# Predictions of a model fitted to DFT for real and hypothetical materials (not calculations)

With ML-PBEsol + spin-orbit coupling, we obtain for MoPt2-type WPt2 a resistivity ρ at 300 K of 17 uOhm cm.

With ML-PBEsol + spin-orbit coupling, we obtain for tetragonal SrScPt2In (I-4m2) a resistivity ρ at 300 K of 34 uOhm cm.

With ML-PBEsol, we obtain for orthorhombic Ga2VN2 (Pbam) a resistivity ρ at 300 K of 32 uOhm cm.

Calculations on hexagonal Ti2MnN (P6_3/mmc) with ML-r²SCAN yield a resistivity ρ at 300 K of 49 uOhm cm.

With ML-r²SCAN, we obtain for tetragonal Zr4FePt (I422) a resistivity ρ at 300 K of 126 uOhm cm.

With ML-r²SCAN, we obtain for orthorhombic YPb2Sn (Cmcm) a resistivity ρ at 300 K of 37 uOhm cm.

With ML-r²SCAN, we obtain for Sr10Nb5Al10Zn5Ge3 (P-6m2) a resistivity ρ at 300 K of 112 uOhm cm.

Calculations on triclinic HfSi (P-1) with ML-PBEsol yield a resistivity ρ at 300 K of 23 uOhm cm.

Calculations on orthorhombic PrSnGe (Cmcm) with ML-r²SCAN yield a resistivity ρ at 300 K of 26 uOhm cm.

With ML-r²SCAN, we obtain for monoclinic FeCoSn2 (P2/m) a resistivity ρ at 300 K of 32 uOhm cm.

Calculations on tetragonal Zr5Al6 (P4_12_12) with ML-r²SCAN yield a resistivity ρ at 300 K of 90 uOhm cm.

Calculations on rhombohedral Ni3Al (R-3m) with ML-PBEsol yield a resistivity ρ at 300 K of 10 uOhm cm.

Calculations on Mg7In3Si (P-6m2) with ML-r²SCAN yield a resistivity ρ at 300 K of 21 uOhm cm.

With ML-r²SCAN, we obtain for monoclinic Y6Ti7W2C15 (Cc) a resistivity ρ at 300 K of 105 uOhm cm.

With ML-r²SCAN, we obtain for CaFe2As2 (I4/mmm) a resistivity ρ at 300 K of 73 uOhm cm.

With ML-r²SCAN, we obtain for orthorhombic VNi5Pt2 (Pbam) a resistivity ρ at 300 K of 20 uOhm cm.

With ML-PBEsol + spin-orbit coupling, we obtain for monoclinic BaIr2SbSi (Pm) a resistivity ρ at 300 K of 40 uOhm cm.

Calculations on Th2Au7In3 (P2/m) with ML-r²SCAN yield a resistivity ρ at 300 K of 41 uOhm cm.

With ML-r²SCAN, we obtain for triclinic CsHf3ReGe7 (P-1) a resistivity ρ at 300 K of 94 uOhm cm.

Calculations on cubic CuNiCo4S8 (F-43m) with ML-PBEsol + spin-orbit coupling yield a resistivity ρ at 300 K of 83 uOhm cm.

Calculations on orthorhombic YPd (Cmcm) with ML-r²SCAN yield a resistivity ρ at 300 K of 15 uOhm cm.

Calculations on orthorhombic ScCoAl4 (Pmma) with ML-PBEsol yield a resistivity ρ at 300 K of 35 uOhm cm.

With ML-r²SCAN, we obtain for monoclinic Zr6Sc2Mo9Pt6N11 (P2_1/m) a resistivity ρ at 300 K of 61 uOhm cm.

Calculations on monoclinic Tb2V2C3 (C2/m) with ML-PBEsol yield a resistivity ρ at 300 K of 49 uOhm cm.

Calculations on BaLaMg2O6 (P4/mmm) with ML-PBEsol yield a resistivity ρ at 300 K of 59 uOhm cm.

With ML-r²SCAN, we obtain for Zr3Ag4Si2 (P-62m) a resistivity ρ at 300 K of 88 uOhm cm.

Calculations on tetragonal MgHf2Zr (P4mm) with ML-PBEsol yield a resistivity ρ at 300 K of 42 uOhm cm.

Calculations on tetragonal LaMgFeAl2 (P4/mmm) with ML-PBEsol yield a resistivity ρ at 300 K of 52 uOhm cm.

With ML-r²SCAN, we obtain for tetragonal Sc2Ti3GaFe2Pd3 (P4/mmm) a resistivity ρ at 300 K of 30 uOhm cm.

Calculations on cubic Lu2Al3In4Ir2Ru2 (Fm-3m) with ML-r²SCAN yield a resistivity ρ at 300 K of 52 uOhm cm.

With ML-r²SCAN, we obtain for Pt2GeAsS2 (P21) a resistivity ρ at 300 K of 55 uOhm cm.

With ML-r²SCAN, we obtain for orthorhombic Sc3CdS (Pnma) a resistivity ρ at 300 K of 85 uOhm cm.